Predictions of a model fitted to DFT for known or invented materials (not simulated directly)

- AuBeAlSe₃ (gold beryllium aluminum selenide) (Cc, #9), (13-3) surface: ML-DFT-r2SCAN surface energy 0.3 J/m²
- La₆Ge₃P₄O₂₂ (P-1, #2), (2-23) surface: ML-r²SCAN+rVV10 surface energy 0.8 J/m²
- Th₃AlP (thorium aluminum phosphide) (Pm-3m, #221), (111) surface: ML-DFT-r2SCAN surface energy 1.3 J/m²
- intermetallic Y₆Ru₅Cu (Cmmm, #65), (110) surface: ML-DFT-r2SCAN surface energy 1.6 J/m²
- SrSnO₃ (strontium tin oxide) (Pm-3m, #221), (110) surface: ML-DFT-r2SCAN surface energy 1.4 J/m²
- intermetallic V₆TcGa (I4/mmm, #139), (112) surface: ML-DFT-r2SCAN surface energy 2.8 J/m²
- intermetallic CeIrTi₄Nb₂ (P4/mmm, #123), (100) surface: ML-DFT-r2SCAN surface energy 1.8 J/m²
- NiScAlS₄ (nickel scandium aluminum sulfide) (P4/mmm, #123), (112) surface: ML-r²SCAN+rVV10 surface energy 0.8 J/m²
- intermetallic Au₃SnBi₅ (P6₃, #173), (10-10) surface: ML-DFT-r2SCAN surface energy 0.4 J/m²
- Zn₂SiS₄ (C222₁, #20), (010) surface: ML-r²SCAN+rVV10 surface energy 0.6 J/m²
- ThB₂N₂ (P4/mbm, #127), (100) surface: ML-DFT-r2SCAN surface energy 1.7 J/m²
- In₃Sn₂Sb (indium tin antimonide) (Cmcm, #63), (010) surface: ML-RPBE surface energy 0.2 J/m²
- ZnSiAs₂ (zinc silicon diarsenide) (I-42d, #122), (001) surface: ML-DFT-r2SCAN surface energy 0.9 J/m²
- Fe₃GeH (Pm-3m, #221), (221) surface: ML-DFT-r2SCAN surface energy 1.4 J/m²
- AgCd2GaSb4 (Pc), (010) surface: ML-DFT-r2SCAN surface energy 0.4 J/m²
- ordered BeTe₀.₇₅S₀.₂₅ (P-4m2, #115), (111) surface: ML-r²SCAN+rVV10 surface energy 0.6 J/m²
- Tl3GaSb4 (Cm), (010) surface: ML-r²SCAN+D4 surface energy 0.3 J/m²
- intermetallic Cs₂AgPb (Cmcm, #63), (100) surface: ML-DFT-r2SCAN surface energy 0.2 J/m²
- SrMgHgAs₂ (strontium magnesium mercury arsenide) (C2/m, #12), (100) surface: ML-DFT-PBEsol surface energy 0.5 J/m²
- intermetallic Al₉Fe₆Co₁₅Pt (Pmma, #51), (102) surface: ML-DFT-r2SCAN surface energy 2.5 J/m²
- LuAgV2Te4 (P21/m), (001) surface: ML-DFT-r2SCAN surface energy 0.4 J/m²
- Rb₈HgSn₁₁Br₃₂ (rubidium mercury tin bromide) (C2/m, #12), (001) surface: ML-DFT-r2SCAN surface energy 0.1 J/m²
- BaLa₆BeIn₂S₁₄ (I4₁md, #109), (110) surface: ML-r²SCAN+rVV10 surface energy 0.8 J/m²
- BaNi₂O₃ (barium nickel oxide) (Immm, #71), (110) surface: ML-DFT-r2SCAN surface energy 0.9 J/m²